Rough figures, taken from calculations and perturbed at random

According to approximate r2SCAN, Mn interstitial migration in polar orthorhombic HfO<sub>2</sub> (neutral charge state, unpaired electrons: 1) (remark: If the spin changes on the way, to 3 unpaired electrons, the barrier in r2SCAN could be as low as 1.61 eV; If the spin changes on the way, to 3 unpaired electrons, the barrier in HSE06 could be as low as 1.47 eV) has a barrier to migration in the [0 0 1] direction of 2.23 eV.